- monoclinic HfTe₃ (001)/orthorhombic CaBr₂ (010) Schottky contact: ML-r2SCAN+rVV10 with HSE06 band edges (remark: this method failed a lab check) n-type Schottky barrier 3.2 eV
- Ho2AlInO6 (Immm): ML-DFT-r2SCAN (remark: without LO-TO splitting) highest Γ-point phonon frequency 726 cm⁻¹
- (101̄) HfZr₄C₄ surface (C2/m): ML-DFT-r2SCAN work function φ 3.4 eV
- Te₂Sb₂S₅ (Pnma): ML-HSE06+D3 estimated band gap 1.1 eV
- BaP₃ (C2/m), Au at the P position (Au(P)): ML-r2SCAN+rVV10 with HSE06 band edges (remark: further charges may be stable) acceptor level (0/-1) above Ev 0.9 eV
- CuBSe₂ (I4̄2d), Ni at the Cu position (Ni(Cu)): ML-DD-RSH-CAM (remark: further charges may be stable) donor level (+1/0) above Ev 1.1 eV
- Mg₃PtN (P1̄): ML-r2SCAN, quasi-harmonic to first order αV/3 at 300 K (r2SCAN) 12 10⁻⁶/K
- AsCl₅ (arsenic pentachloride) (P4/nmm), (301) surface plane: ML-r2SCAN+rVV10 surface energy per unit area 0.1 J m-2
- CaLi₈Ba₁₅Co₈Si₁₆ (P1): ML-r2SCAN+rVV10 E_form -0.4 eV atom⁻¹
- largely disordered Hf3Ba on amorphous ZrO2: ML-DFT-r2SCAN (remark: a learned potential made the glass) unrelaxed W_sep 4.1 J m-2
- Ta₈C₅ (P1̄): ML-DFT-r2SCAN plasma frequency 2.9 eV
- ordered MgTe₀.₅S₀.₅ (P4̄m2): ML-DFT-r2SCAN ε(0) 7
- SrAlF₇ (P2₁/m): ML-DFT-r2SCAN electron effective mass 6 m_e
- CdRbLiF₅ (Pmmm): ML-DFT-HSE06 estimated band gap 0.2 eV
- monolayer GaS on Tl(10-10): ML-r2SCAN+rVV10 unrelaxed work of adhesion 0.3 J m-2
- MnPdSO6 (P-31c), neutral Pd vacancy, Pd-rich: ML-r2SCAN+U formation enthalpy 5.5 eV
- K₄V₂O₇ (potassium pyrovanadate) (P2₁2₁2₁): ML-DFT-r2SCAN estimated band gap 4.1 eV
- a-Lu₂O₃–single-layer MoTe₂ interface: ML-r2SCAN with hybrid band edges (remark: a learned potential made the glass; this method failed a lab check) CBO (Lu₂O₃ relative to MoTe₂) 2.6 eV
- film of Cd (0001) on BiOCl (001) (matlockite structure): ML-r2SCAN+rVV10 (remark: this method failed a lab check) reversible work per unit area to separate the interface into two free surfaces 0.3 J m-2
- W₂MoO₇ (P2₁/c): ML-r2SCAN+U modulus of rigidity 106 GPa
- Mg₁₂BeCd₄Te₁₇ (I4̄2d), at 300 K: ML-r2SCAN+rVV10 phonon thermal conductivity of the isotopically pure crystal 5 W/m-K
- C₄H₁₂O₁₄P₂Cd (P1̄): ML-r2SCAN+rVV10 electron effective mass 5 m_e
- Ga₂IF₅ (Immm): ML-DFT-r2SCAN E_form -2.3 eV atom⁻¹
- KMnF₄ (potassium tetrafluoromanganate(III)) (Pmmn): ML-DFT-HSE06 estimated band gap 3.8 eV